Surrogate-model predictions

## α-quartz GeO2 [P3121], S on O's site next to Si on O's site
ML-predicted hybrid DFT (HSE06) results
binding energy Eb for EF at midgap (positive = bound): 1.22 eV

## hexagonal GaN, phosphorus–yttrium defect pair (P(N)–Y(Ga))
estimated hybrid DFT (HSE06) results
binding energy Eb for neutral defects (positive = bound): -0.44 eV

## A-type La2O3, hydrogen–nitrogen defect pair (H(i)–N(i))
estimated hybrid DFT (HSE06) results
binding energy Eb for (H(i)-N(i))^{+3} from H(i)^{+1} + N(i)^{+2} (positive = bound): -0.01 eV

## romarchite (OSn), scandium–strontium defect pair (Sc(Sn)–Sr(Sn))
ML-predicted hybrid DFT (HSE06) results
binding energy Eb for neutral defects (positive = bound): 0.12 eV

## monoclinic HfO2, tellurium–oxygen defect pair (Te(O)–O(i))
ML-predicted hybrid DFT (HSE06) results
binding energy Eb for neutral defects (positive = bound): 2.15 eV

## diamond (C), cobalt–oxygen defect pair (Co(C)–O(C))
ML-predicted hybrid DFT (HSE06) results
binding energy Eb for (Co(C)-O(C))^{-2} from Co(C)^{-1} + O(C)^{-1} (positive = bound): 3.8 eV

## diamond-cubic Ge, rhenium–cobalt defect pair (Re(Ge)–Co(i))
ML-estimated hybrid DFT (HSE06) results
binding energy Eb for (Re(Ge)-Co(i))^{+1} from Re(Ge)^{0} + Co(i)^{+1} (positive = bound): 0.43 eV

## molybdenite (MoS2) [P6_3/mmc, hexagonal], sodium–sodium defect pair (Na(Mo)–Na(Mo))
ML-hybrid DFT (HSE06) results
binding energy Eb for (Na(Mo)-Na(Mo))^{-2} from Na(Mo)^{-1} + Na(Mo)^{-1} (positive = bound): 1.57 eV

## monoclinic O2Zr [P2_1/c, monoclinic], boron–indium defect pair (B(Zr)–In(Zr))
ML-predicted hybrid DFT (HSE06) results
binding energy Eb for (B(Zr)-In(Zr))^{+2} from B(Zr)^{+2} + In(Zr)^{0} (positive = bound): 1.07 eV

## wurtzite OZn, nitrogen–phosphorus defect pair (N(O)–P(O))
ML-hybrid DFT (HSE06) results
binding energy Eb for neutral defects (positive = bound): 1.09 eV

## diamond cubic Si [Fd-3m, cubic], palladium–copper defect pair (Pd(Si)–Cu(i))
ML-predicted hybrid DFT (HSE06) results
binding energy Eb for neutral defects (positive = bound): 1.05 eV

## 4H-CSi, germanium–fluorine defect pair (Ge(C)–F(i))
surrogate hybrid DFT (HSE06) results
binding energy Eb for (Ge(C)-F(i))^{+2} from Ge(C)^{+1} + F(i)^{+1} (positive = bound): 0.52 eV

## β-Ga2O3 [C2/m], Nb on Ga's site next to Nb on Ga's site
ML-estimated hybrid DFT (HSE06) results
binding energy Eb for (Nb(Ga)-Nb(Ga))^{+3} from Nb(Ga)^{+1} + Nb(Ga)^{+2} (positive = bound): -0.54 eV

## cubic Y2O3 [Ia-3], C on Y's site next to a vacancy of O
estimated hybrid DFT (HSE06) results
binding energy Eb for neutral defects (positive = bound): 2.25 eV

## antiferrodistortive O3SrTi, silicon–vacancy defect pair (Si(Ti)–v(O))
estimated hybrid DFT (HSE06) results
binding energy Eb for Fermi level at the host's own trapped hole's level (positive = bound): 0.08 eV

## c-BN, selenium–fluorine defect pair (Se(N)–F(i))
ML-hybrid DFT (HSE06) results
binding energy Eb for (Se(N)-F(i))^{0} from Se(N)^{+1} + F(i)^{-1} (positive = bound): 1.23 eV

## HfO4Zr [Pc, monoclinic], calcium–germanium defect pair (Ca(Hf)–Ge(Zr)), an ordered alloy
ML-hybrid DFT (HSE06) results
binding energy Eb for (Ca(Hf)-Ge(Zr))^{-2} from Ca(Hf)^{-2} + Ge(Zr)^{0} (positive = bound): 0.33 eV

## alpha-Al2O3 [R-3c], N on O's site next to Si on O's site
estimated hybrid DFT (HSE06) results
binding energy Eb for (N(O)-Si(O))^{-2} from N(O)^{-1} + Si(O)^{-1} (positive = bound): -0.1 eV

## CuAu-type As2GaIn, cadmium–hydrogen defect pair (Cd(Ga)–H(i)), an ordered alloy
ML-predicted hybrid DFT (HSE06) results
binding energy Eb for neutral defects (positive = bound): 1.23 eV

## beta-N4Si3, iodine–tin defect pair (I(N)–Sn(Si))
estimated hybrid DFT (HSE06) results
binding energy Eb for (I(N)-Sn(Si))^{0} from I(N)^{0} + Sn(Si)^{0} (positive = bound): 2.01 eV

## bromellite (BeO), silicon–zinc defect pair (Si(O)–Zn(Be))
ML-hybrid DFT (HSE06) results
binding energy Eb for (Si(O)-Zn(Be))^{-1} from Si(O)^{-1} + Zn(Be)^{0} (positive = bound): 1.16 eV

## bixbyite In2O3, niobium–vacancy defect pair (Nb(In)–v(In))
ML-predicted hybrid DFT (HSE06) results
binding energy Eb for (Nb(In)-v(In))^{+3} from Nb(In)^{+2} + v(In)^{+1} (positive = bound): 0.28 eV

## zinc-blende SiGe [F-43m], vacancy of Si next to interstitial Li, an ordered alloy
ML-estimated hybrid DFT (HSE06) results
binding energy Eb for (v(Si)-Li(i))^{0} from v(Si)^{-1} + Li(i)^{+1} (positive = bound): 0.8 eV

## α-quartz O2Si [P3_221, trigonal], lutetium–sulfur defect pair (Lu(Si)–S(O))
ML-predicted hybrid DFT (HSE06) results
binding energy Eb for EF at the CBM (positive = bound): 0.39 eV

## zinc-blende GaP [F-43m], interstitial H next to interstitial Na
estimated hybrid DFT (HSE06) results
binding energy Eb for (H(i)-Na(i))^{0} from H(i)^{-1} + Na(i)^{+1} (positive = bound): 0.85 eV

## w-AlN, calcium–carbon defect pair (Ca(Al)–C(i))
ML-predicted hybrid DFT (HSE06) results
binding energy Eb for EF at midgap (positive = bound): 0.74 eV

## rock-salt MgO, fluorine–manganese defect pair (F(i)–Mn(i))
ML-predicted hybrid DFT (HSE06) results
binding energy Eb for (F(i)-Mn(i))^{+2} from F(i)^{-1} + Mn(i)^{+3} (positive = bound): 1.76 eV